Estimates for ideal, clean interfaces

Calculations on orthorhombic TiSi (110) on top of cubic SrF2 (110) with surrogate r2SCAN+rVV10 (remark: this method failed a lab check: work of separation) yield a work of separation of 0.87 J/m². Calculations on tetragonal Cu2CdSnTe4 (001) on top of hexagonal BaAgP (10-10) with surrogate r2SCAN+rVV10 yield a work of separation of 0.83 J/m². Calculations on tetragonal V3S (110) on top of tetragonal In (101) with surrogate r2SCAN+rVV10 yield a work of separation of 1.89 J/m². With surrogate r2SCAN+rVV10, we obtain for cubic VTc (110) on top of cubic CoSi2 (110) a work of separation of 4.72 J/m². Calculations on I4/mcm Ta5Ge3(110) on Fd-3m YRh2(110) with surrogate r2SCAN+rVV10 yield a work of separation of 4.77 J/m². Calculations on hexagonal MoP (0001) on top of rhombohedral KNdS2 (0001) with surrogate r2SCAN+rVV10 (remark: this method failed a lab check: work of separation) yield a work of separation of 0.57 J/m². With surrogate r2SCAN+rVV10, we obtain for Ce(001) on W2C(111) (ζ-Fe2N structure) (remark: this method has passed no lab check, and failed one on pairs that react) a work of separation of 3.72 J/m². With surrogate r2SCAN+rVV10, we obtain for hexagonal LaZn5 (10-10) on top of tetragonal Mo2B (211) a work of separation of 3.21 J/m². Calculations on rhombohedral LiCoO2 (10-14) on top of orthorhombic SrZrO3 (001) with surrogate r2SCAN+rVV10 yield a work of separation of 1.17 J/m². With surrogate r2SCAN+rVV10, we obtain for cubic Na (110) on top of hexagonal Ti (10-10) a work of separation of 1.21 J/m². Calculations on cubic PrCd (111) on top of orthorhombic YScO3 (110) with surrogate r2SCAN+rVV10 (remark: this method failed a lab check: work of separation) yield a work of separation of 1.75 J/m². Calculations on P6/mmm YCo5(10-10) on Pcca BiGaO3(001) with surrogate r2SCAN+rVV10 (remark: this method failed a lab check: work of separation) yield a work of separation of 1.66 J/m². Calculations on tetragonal ZrSiS (001) on top of monoclinic Cu6Sn5 (001) with surrogate r2SCAN+rVV10 yield a work of separation of 0.88 J/m². With surrogate r2SCAN+rVV10, we obtain for rhombohedral Bi (0001) on top of cubic PtAl (111) a work of separation of 1.53 J/m². With surrogate r2SCAN+rVV10, we obtain for orthorhombic ZrPtGe (101) on top of orthorhombic CoB (001) a work of separation of 3.64 J/m². Calculations on rhombohedral Ni3S2 (21-31) on top of monoclinic Hf2Te (001) with surrogate r2SCAN+rVV10 yield a work of separation of 1.22 J/m². With surrogate r2SCAN+rVV10, we obtain for Sr (001) bonded to HfO2 (111) (baddeleyite structure) (remark: this method failed a lab check: a work of adhesion's change between two substrates) a work of separation of 0.87 J/m². Calculations on cubic ScRh3 (100) on top of orthorhombic SrN6 (001) with surrogate r2SCAN+rVV10 (remark: this method failed a lab check: work of separation) yield a work of separation of 1.16 J/m². Calculations on R-3c Ni3C(11-23) on C2/m As2Te3(001) with surrogate r2SCAN+rVV10 (remark: this method failed a lab check: work of separation) yield a work of separation of 2.04 J/m². Calculations on orthorhombic CaNb2O6 (010) on top of orthorhombic Sr2SnS4 (100) with surrogate r2SCAN+rVV10 yield a work of separation of 0.58 J/m². With surrogate r2SCAN+rVV10, we obtain for orthorhombic HfSi (001) on top of cubic LiI (110) (remark: this method failed a lab check: work of separation) a work of separation of 0.5 J/m². Calculations on cubic NbRuSb (110) on top of cubic SnF3 (111) with surrogate r2SCAN+rVV10 yield a work of separation of 1.19 J/m². With surrogate r2SCAN+rVV10, we obtain for rhombohedral KHoS2 (10-11) on top of cubic NaCl (100) a work of separation of 0.28 J/m². With surrogate r2SCAN+rVV10, we obtain for Ca (111) bonded to HfSi2 (101) (C49 structure) (remark: this method has passed no lab check, and failed one on pairs that react) a work of separation of 2.01 J/m². With surrogate r2SCAN+rVV10, we obtain for Mo (110) bonded to Y-terminated YB2 (11−21) (aluminium diboride structure) (remark: this method has passed no lab check, and failed one on pairs that react) a work of separation of 2.4 J/m². Calculations on orthorhombic W2C (010) on top of hexagonal Na3Sb (10-10) with surrogate r2SCAN+rVV10 (remark: this method failed a lab check: work of separation) yield a work of separation of 1.42 J/m². With surrogate r2SCAN+rVV10, we obtain for rhombohedral KErS2 (0001) on top of cubic BAs (111)B a work of separation of 0.41 J/m². Calculations on cubic Ni (111) on top of rhombohedral Ti2O3 (11-20) with surrogate r2SCAN+rVV10 yield a work of separation of 2.51 J/m². Calculations on tetragonal NbPd3 (101) on top of rhombohedral FeBO3 (0001) with surrogate r2SCAN+rVV10 (remark: this method failed a lab check: work of separation) yield a work of separation of 2.78 J/m². Calculations on orthorhombic FeSe2 (010) on top of cubic CsBr (110) with surrogate r2SCAN+rVV10 yield a work of separation of 0.29 J/m². With surrogate r2SCAN+rVV10, we obtain for CuPd (110) bonded to LiTaO3 (11−20) (lithium niobate structure) (remark: this method failed a lab check: a work of adhesion's change between two substrates) a work of separation of 1 J/m². With surrogate r2SCAN+rVV10, we obtain for tetragonal Hf2Si (001) on top of monoclinic Al2O3 (100) (remark: this method failed a lab check: work of separation) a work of separation of 1.63 J/m².